orthorhombic ScU$_{2}$In$_{6}$Cl$_{24}$ in Pba2, orthorhombic by ML-r2SCAN+U+rVV10 → spacing of the two lowest conduction bands in the spin channel of the CBM 0.0 eV
triclinic C$_{11}$H$_{9}$MnN$_{2}$O$_{6}$P in P$\bar{1}$, triclinic by ML-r2SCAN+rVV10 → spacing of the two lowest conduction bands in the spin channel of the CBM 0.1 eV
C4K2CoN2O5S in P21 by ML-r2SCAN+rVV10 → spacing of the two lowest conduction bands in the spin channel of the CBM 0.0 eV
orthorhombic CaCoPdO$_{4}$ in Imma, orthorhombic by ML-r2SCAN+U → spacing of the two lowest conduction bands in the spin channel of the CBM 0.1 eV
monoclinic Cu$_{2}$HgB$_{2}$O$_{6}$ in P2$_{1}$/c, monoclinic by ML-r2SCAN → spacing of the two lowest conduction bands in the spin channel of the CBM 0.0 eV
cubic LiNpF$_{6}$ in Fm$\bar{3}$m, cubic by ML-r2SCAN → spacing of the two lowest conduction bands in the spin channel of the CBM 0.0 eV
monoclinic TlNiV$_{3}$S$_{8}$ in C2/m, monoclinic by ML-r2SCAN+U → spacing of the two lowest conduction bands in the spin channel of the CBM 0.0 eV
triclinic Na$_{5}$Cr$_{3}$Ga$_{2}$Te$_{7}$S$_{3}$ in P$\bar{1}$, triclinic by ML-r2SCAN → spacing of the two lowest conduction bands in the spin channel of the CBM 0.1 eV
triclinic C$_{18}$H$_{28}$MnN$_{6}$Te$_{2}$S$_{2}$ in P$\bar{1}$, triclinic by ML-r2SCAN+rVV10 → spacing of the two lowest conduction bands in the spin channel of the CBM 0.2 eV
orthorhombic Ca$_{2}$FeScO$_{5}$ in Cmc2$_{1}$, orthorhombic by ML-r2SCAN+U → spacing of the two lowest conduction bands in the spin channel of the CBM 0.0 eV
triclinic C$_{10}$H$_{8}$CoN$_{6}$O$_{4}$S$_{2}$ in P$\bar{1}$, triclinic by ML-r2SCAN+rVV10 → spacing of the two lowest conduction bands in the spin channel of the CBM 0.1 eV
rhombohedral Mn$_{3}$NiO$_{8}$ in R$\bar{3}$m, rhombohedral by ML-r2SCAN+U+rVV10 → spacing of the two lowest conduction bands in the spin channel of the CBM 0.3 eV
monoclinic RuNiIn2O6 in P2_1/c by ML-r2SCAN+U → spacing of the two lowest conduction bands in the spin channel of the CBM 0.0 eV
orthorhombic RaAl$_{3}$Ni$_{2}$O$_{8}$ in Amm2, orthorhombic by ML-r2SCAN+U → spacing of the two lowest conduction bands in the spin channel of the CBM 1.7 eV
trigonal Sr$_{2}$CrNbO$_{6}$ in P3$_{1}$12, trigonal by ML-r2SCAN+U → spacing of the two lowest conduction bands in the spin channel of the CBM 0.2 eV
monoclinic cesium neptunyl(VI) tetrachloride in C2/m, monoclinic by ML-r2SCAN+rVV10 → spacing of the two lowest conduction bands in the spin channel of the CBM 0.0 eV
Ca3MnFe2O8 in P-3m1 by ML-r2SCAN+U → spacing of the two lowest conduction bands in the spin channel of the CBM 0.1 eV
C10H8CuN2Br6Hf2 in P-1 by ML-r2SCAN+rVV10 → spacing of the two lowest conduction bands in the spin channel of the CBM 0.6 eV
monoclinic Ba$_{9}$Co$_{2}$Mn$_{5}$O$_{21}$ in C2/c, monoclinic by ML-r2SCAN+U → spacing of the two lowest conduction bands in the spin channel of the CBM 0.0 eV
Ba2IrO5 in Pnma by ML-r2SCAN → spacing of the two lowest conduction bands in the spin channel of the CBM 0.0 eV
monoclinic ScAl$_{3}$Cr$_{2}$S$_{7}$ in Cm, monoclinic by ML-r2SCAN → spacing of the two lowest conduction bands in the spin channel of the CBM 0.1 eV
monoclinic MnAgF4 in P2_1/c by ML-r2SCAN+U → spacing of the two lowest conduction bands in the spin channel of the CBM 0.1 eV
K2NpCl6 in C2/m by ML-r2SCAN+rVV10 → spacing of the two lowest conduction bands in the spin channel of the CBM 0.0 eV
triclinic Na$_{2}$CaUTlCl$_{10}$ in P$\bar{1}$, triclinic by ML-r2SCAN+rVV10 → spacing of the two lowest conduction bands in the spin channel of the CBM 0.0 eV